| crystal | space group | system | functional | remark | result |
|---|---|---|---|---|---|
| amorphous Hf₀.₅₁Si₀.₄₂Al₀.₀₇Ox | - | - | ML-r2SCAN | a learned potential made the glass | dielectric constant κ (static) 10.1 |
| Ca2 Ge7 O16 | P4̄b2 | Sb incorporated on the Ge sublattice, in the growth that favours it most | ML-r2SCAN with HSE06 band edges | further charges may be stable | defect formation energy E^f for a mid-gap Fermi level 0.04 eV |
| O32 Sn3 V1 Zr12 | I4̄2m | - | ML-r2SCAN | - | r2SCAN electronic dielectric constant 5.07 |
| Mg3ZnS4 | P-43m | Zn on Mg's site, in the growth that favours it most | ML-r2SCAN+rVV10 with HSE06 band edges | further charges may be stable | defect formation energy E^f for a mid-gap Fermi level -0.03 eV |
| CoPt(100) contact on cubic CdSe(110) | - | - | ML-r2SCAN+rVV10 with HSE06 band edges | this method failed a lab check | ΦBn -0.10 eV |
| ordered K₀.₈Na₀.₂I₀.₂₅Cl₀.₇₅ | C2/m | - | ML-r2SCAN+rVV10 | - | predicted bandgap 4.58 eV |
| Mg1 Mn1 Te2 | R3m | Mg_Te–Te_Mg double antisite, charge: 0 | ML-r2SCAN+rVV10 | - | formation energy of a close antisite pair 6.53 eV |
| amorphous Ge–As–P–Te (6 at.% Ge, 17 at.% As, 7 at.% P and 70 at.% Te) | - | - | ML-r2SCAN+rVV10 | a learned potential made the glass | gravimetric density 5.36 g/cm³ |
| BaPdSn3 | I4mm | neutral Ba vacancy, Ba-rich | ML-r2SCAN | - | formation enthalpy 3.58 eV |
| NaPO₃NH₃ (monosodium phosphoramidate) | P6₃ | (112̄0) surface plane | ML-r2SCAN | - | γ_surf 0.58 J m⁻² |
| In0.3125Ga0.6875As0.6875P0.3125/In0.0625Al0.75Ga0.1875As on GaAs(001) | - | - | ML-HSE06+SOC | this method failed a lab check | valence band offset Ev(first layer) − Ev(second layer) 0.34 eV |
| amorphous gallium-tellurium (40 at.% Ga and 60 at.% Te) | - | - | ML-r2SCAN+rVV10 | a learned potential made the glass | gravimetric density 5.36 g/cm³ |
| Br16 Pb2 Sn1 Sr5 | Cm | - | ML-HSEsol | - | optical dielectric constant 3.63 |
| Gd₂O₃(110) with a SnSe(010) [Cmcm] overlayer | - | - | ML-r2SCAN+rVV10 | this method failed a lab check | work of interfacial separation 0.85 J m⁻² |
| Cr1 Mo1 Ni2(101) surface | P4/mmm | - | ML-RPBE | - | DFT-RPBE adsorption energy E_ads of O -1.36 eV |
| Cr1 Se5 Sr3 | P6₃/mcm | - | ML-r2SCAN | - | predicted bandgap 0.00 eV |
| a-Ga₀.₆Ta₀.₄O₁.₉ on 1L-WSe₂ | - | - | ML-r2SCAN with hybrid band edges | a learned potential made the glass; this method failed a lab check | conduction band offset (insulator minus the semiconductor) 0.47 eV |
| fcc copper | - | hafnium dissolved at low concentration | ML-r2SCAN | - | E_sol relative to the pure solute element 0.60 eV |
| Al4 Cu9 La1 | I4/mcm | - | ML-r2SCAN | - | B0 124 GPa |
| V₃Pt on top of AlN(0001) | - | - | ML-r2SCAN | - | γ_int 2.45 J m⁻² |
| MoP(101̄1) contact on AlGaN₂(010) [wurtzite (10-10)] | - | - | ML-r2SCAN+rVV10 with HSE06 band edges | this method failed a lab check | ΦBn 1.85 eV |
| AlAs₁₋ₓPₓ (x = 0.1875)/In₀.₄₃₇₅Al₀.₅Ga₀.₀₆₂₅P interface, pseudomorphic on In₀.₂₅Ga₀.₇₅As(001) | - | - | ML-HSE06+SOC | this method failed a lab check | conduction band offset Ec(second layer) − Ec(first layer) 0.07 eV |
| Ag5 In1 La12 | Immm | - | ML-r2SCAN | - | rigidity modulus 14.3 GPa |
| amorphous B–Se–S (8 at.% B, 63 at.% Se and 29 at.% S) | - | - | ML-r2SCAN with HSE06's shift | a learned potential made the glass; this method failed a lab check | predicted Tauc gap 1.68 eV |
| Zn2SnO4 | I-42d | - | ML-HSE06 | - | predicted bandgap 2.77 eV |
| Hf2 Ni1 Sc2 Si3 Ti1 | Amm2 | - | ML-r2SCAN | - | ωp 2.37 eV |
| PdF₄ (palladium tetrafluoride) | Fdd2 | O incorporated on the F sublattice | ML-r2SCAN with HSE06 band edges | further charges may be stable | transition level ε(0/+1) measured from the VBM 0.49 eV |
| amorphous Si87B8Al5 oxide | - | - | ML-r2SCAN+rVV10 | a learned potential made the glass | gravimetric density 2.19 g/cm³ |
| CuInSe₂(110) grown on cubic C(111) | - | - | ML-r2SCAN+rVV10 with HSE06 band edges | - | valence band offset Ev(film) − Ev(substrate) 0.48 eV |
| C₁₆H₁₃NO₄S | P1̄ | - | ML-r2SCAN+rVV10 | - | me* 8.3 m₀ |
| Ca1 La2 Se4(011) surface | Cccm | - | ML-r2SCAN+rVV10 | - | ionization potential 5.79 eV |
| Zr3Nb7In7Ga3Cu15 | P4/mmm | - | ML-r2SCAN | - | rigidity modulus 63 GPa |